Estimates from a network trained on simulations for real and hypothetical materials

Calculations on Fe1 O10 Ta1 Ti3 (space group #129) with ML-HSE06 yield an estimated E_gap of 3.10 eV. Calculations on Cu2 La1 Ni1 Sr1 (space group #63) with ML-HSE06 yield an estimated E_gap of 0.00 eV. Calculations on UAsN (space group P4/nmm) with ML-HSE06 yield an estimated E_gap of 0.00 eV. With ML-HSE06, we obtain for Te7Ir4WSe7 (space group I-43d) an estimated E_gap of 0.46 eV. Calculations on Na7 Np5 O24 Ti4 (space group #2) with ML-HSE06 yield an estimated E_gap of 2.42 eV. With ML-HSE06, we obtain for Ba3 Co1 O6 Ru1 (space group #15) an estimated E_gap of 2.06 eV. With ML-HSE06, we obtain for Bi2 Ge1 S5 (space group #12) an estimated E_gap of 1.86 eV. With ML-HSE06, we obtain for RbTaNb2O8 (space group P1) an estimated E_gap of 4.18 eV.